- orthorhombic YbInO3 in Pnma, orthorhombic, (010) face: ML-r2SCAN ionization potential 5.72 eV
- triclinic C20H12ClFO2S in P-1, triclinic: ML-r2SCAN+rVV10 mean electron mass 7.1 electron masses
- amorphous W39Se61: ML-r2SCAN+rVV10 (remark: a learned potential made the glass) Young's modulus 51.2 GPa
- Ni (001)/Mg2SiO4 (100) stack: ML-r2SCAN+rVV10 with HSE06 band edges electron barrier 3.33 eV